Machine-learning estimates for real and hypothetical materials.

bilayer Cr3Se4 by ML-r2SCAN+rVV10 (remark: this method failed a lab check) -> ideal work of separation 0.368 J/m^2
gold(001)/sodium oxide (111) (antifluorite structure) by ML-r2SCAN+rVV10 with HSE06 band edges -> barrier height Φ$_{Bn}$ 2.60 eV
cubic zinc sulfide (110)/CsCl-type TbZn(110) stack, lattice match 2 by ML-r2SCAN+rVV10 (remark: this method failed a lab check) -> work of separation W$_{sep}$ 1.95 J/m^2
BiVO$_4$ in Cmcm by ML-r²SCAN -> orientation-averaged linear expansion coefficient α(300 K) 6.2 ppm/°C
N$_4$Ru$_2$ReGa$_5$ in P3m1, (11$\bar{2}$0) slab by ML-r²SCAN -> *NH$_3$ adsorption energy ΔE from r2SCAN -1.35 eV
glassy Si–C (3 at.% Si and 97 at.% C, mass density 2.168 g cm⁻³) by ML-r2SCAN+rVV10 (remark: a learned potential made the glass) -> formation energy E$_f$ 0.57 eV atom⁻¹
tin(101)/ML germanium selenide by ML-r2SCAN+rVV10 -> ideal work of separation (unrelaxed) 0.51 J/m^2
La$_6$Zr$_5$ in P6/mmm by ML-LDA -> shear modulus 25.5 GPa
CsNa2AsO4 in I-42m by ML-r2SCAN+rVV10 -> bulk elastic modulus 49.3 GPa
C$_5$H$_4$BrNO in Pna2$_1$ by ML-r2SCAN+rVV10 -> bulk elastic modulus 13.3 GPa
Sr$_2$FeCrS$_6$ in P2$_1$/c by ML-r2SCAN+U -> m$_h$* 1.39 m0
BaLuCuSe$_2$S in P1 by ML-r²SCAN -> r2SCAN electronic dielectric constant 6.80